These calculated values have been blurred a little, so none is exact.

If approximate DFT-r2SCAN is used for Sb solute in Au at 600 K, the resulting strongest segregation energy is about -0.4 eV.
For the pairing energy (positive = bound) for neutral pair from neutral constituents for interstitial H next to interstitial O in zinc-blende SiGe (F-43m, an ordered alloy), the approximate DFT-HSE06 value is about 0.3 eV.
For Ge on Zr's site next to interstitial O in monoclinic ZrO2 (P21/c), the approximate DFT-HSE06 pairing energy (positive = bound) for Ge<sub>Zr</sub><sup>0</sup> + O<sub>i</sub><sup>0</sup> -> (Ge<sub>Zr</sub>–O<sub>i</sub>)<sup>0</sup> is about 0.68 eV.
The approximate HSE06 with spin–orbit coupling data give the E<sub>c</sub>(Ge) - E<sub>c</sub>(Hg<sub>0.0625</sub>Mg<sub>0.9375</sub>S) for the interface of HgMgS (6.25% Hg) with Ge, (110) orientation, at the in-plane lattice constant of Ge (remark: this method failed a lab check: barrier for electrons) as about -0.3 eV.
Estimated E<sub>c</sub>(AlTaO<sub>4</sub>) - E<sub>c</sub>(ScAlN<sub>2</sub>) for orthorhombic AlTaO<sub>4</sub>(010) deposited on orthorhombic ScAlN<sub>2</sub>(110) [wurtzite (10-10)] (approximate r2SCAN+rVV10 with HSE06 band edges): -1.2 eV.
In the case of a substitutional Sr impurity at the Zr site adjacent to a substitutional Ti impurity at the Zr site (SrZr–TiZr) in m-zirconium oxide (remark: the host may rearrange around Sr_Zr–Ti_Zr(0)), the E(0/2-) - E<sub>VBM</sub> from approximate DFT-HSE06 is about 1.1 eV.
